Machine-learning estimates, not calculations

Formula & Symmetry & System & Method & Remark & Result \\
\hline
rutile SnO2 & P42/mnm & F on O's site next to Sr on Sn's site & ML-HSE06 hybrid DFT & - & pair binding energy (Fermi energy at mid-gap, positive means attraction) 1.5 eV \\
IGZO & P2/m & lanthanum at the indium position neighboring lithium at the zinc position, ordered alloy & ML-estimated HSE06 hybrid DFT & - & pair binding energy (La_In^× + Li_Zn^× ⇌ (La_In-Li_Zn)^×, positive means attraction) 0.16 eV \\
aluminum nitride & - & nitrogen vacancy neighboring a sodium interstitial defect & ML-HSE06 hybrid DFT & shallow levels aren't counted & (0/-) level relative to the valence band maximum 4.67 eV \\
monoclinic hafnium oxide & P2_1/c & magnesium at the hafnium position neighboring manganese at the hafnium position & ML-HSE06 hybrid DFT & - & pair binding energy (Mg_Hf^× + Mn_Hf^× ⇌ (Mg_Hf-Mn_Hf)^×, positive means attraction) 0.74 eV \\
wurtzite GaN & P63mc & Ca on Ga's site next to Mo on Ga's site & estimated HSE06 hybrid DFT & - & pair binding energy (Ca_Ga′ + Mo_Ga^••• ⇌ (Ca_Ga-Mo_Ga)^••, positive means attraction) 1.53 eV \\
α-Al2O3 & R-3c & Be on Al's site next to P on O's site & ML-predicted HSE06 hybrid DFT & - & pair binding energy (Be_Al′ + P_O^••• ⇌ (Be_Al-P_O)^••, positive means attraction) 3.1 eV \\
alpha-quartz SiO2 & P3221 & Li on Si's site next to N on O's site & surrogate HSE06 hybrid DFT & - & pair binding energy (neutral defects, positive means attraction) 3.64 eV \\
C-type scandium oxide & - & nitrogen at the oxygen position neighboring a manganese interstitial defect & surrogate HSE06 hybrid DFT & - & pair binding energy (Fermi energy at the conduction band edge, positive means attraction) 0.03 eV \\
tetragonal zirconia & P4_2/nmc & migration of the silver interstitial, charge state +2 & estimated HSE06 hybrid DFT & - & migration barrier 1.8 eV \\
bixbyite indium oxide & Ia-3 & migration of the carbon interstitial, charge state +2 & estimated r2SCAN meta-GGA & - & migration barrier 1.58 eV \\
3C-SiC & F-43m & Al on Si's site next to In on Si's site & estimated HSE06 hybrid DFT & - & pair binding energy (Al_Si^× + In_Si^× ⇌ (Al_Si-In_Si)^×, positive means attraction) 0.33 eV \\
beta-silicon nitride & - & strontium at the silicon position neighboring a lithium interstitial defect & ML-predicted HSE06 hybrid DFT & - & pair binding energy (Fermi energy at the valence band edge, positive means attraction) 0.27 eV \\
HZO & Pc & fluorine at the oxygen position neighboring gallium at the zirconium position, ordered alloy & estimated HSE06 hybrid DFT & - & pair binding energy (Fermi energy at mid-gap, positive means attraction) 0.51 eV \\
zinc oxide & - & nickel–vacancy pair moving on the zinc sublattice, charge state -1 & ML-estimated r2SCAN meta-GGA & - & migration barrier 1.02 eV \\
magnesium oxide & - & indium at the magnesium position neighboring a lithium interstitial defect & surrogate HSE06 hybrid DFT & shallow levels aren't counted & (2+/+) level relative to the valence band maximum 5.53 eV \\
silicon & - & migration of the zirconium interstitial, charge state +1 & estimated r2SCAN meta-GGA & - & migration barrier 2.3 eV \\
cubic yttrium oxide & - & zirconium at the yttrium position neighboring a carbon interstitial defect & estimated HSE06 hybrid DFT & - & pair binding energy (Zr_Y^× + C_i′′ ⇌ (Zr_Y-C_i)′′, positive means attraction) 0.8 eV \\
α-quartz germanium dioxide & - & tungsten at the germanium position neighboring a manganese interstitial defect & ML-HSE06 hybrid DFT & shallow levels aren't counted & (+/0) level relative to the valence band maximum 4.3 eV \\
zinc-blende CdTe & F-43m & Sb on Cd's site next to Se on Te's site & ML-HSE06 hybrid DFT & - & pair binding energy (Sb_Cd^• + Se_Te^× ⇌ (Sb_Cd-Se_Te)^•, positive means attraction) 0.23 eV \\
aluminum arsenide & - & migration of the niobium interstitial, charge state +1 & estimated r2SCAN meta-GGA & - & migration barrier 1.68 eV \\
hexagonal boron nitride & - & carbon at the nitrogen position neighboring silicon at the boron position & ML-HSE06 hybrid DFT & shallow levels aren't counted & (0/-) level's depth below the conduction band minimum 0.62 eV \\
fluorite-type cobalt disilicide & Fm-3m & nickel–vacancy pair moving on the silicon sublattice & ML-estimated r2SCAN meta-GGA & - & migration barrier 1.76 eV \\
zinc-blende SiGe & F-43m & oxygen at the silicon position neighboring a germanium interstitial, ordered alloy & ML-predicted HSE06 hybrid DFT & - & pair binding energy (neutral defects, positive means attraction) 2.54 eV \\